Estimated by a model fitted to DFT

At the ML-predicted r2SCAN+rVV10 level, hexagonal WC (11-20)/tetragonal CuInS2 (103) (remark: this method failed a lab check: work of separation) shows a work of separation of 2.74 J/m².
At the ML-predicted r2SCAN+rVV10 level, P-62m Pd2Si(10-10) on Fm-3m Pt(111) shows a work of separation of 3.9 J/m².
According to ML-predicted r2SCAN+rVV10, rhombohedral RbLuO2 (0001)/trigonal SrMg2As2 (0001) has a work of separation of 0.26 J/m².
According to ML-predicted r2SCAN+rVV10, pyrite-type PdSb2 (111)/trigonal Ta2C (0001) has a work of separation of 3.27 J/m².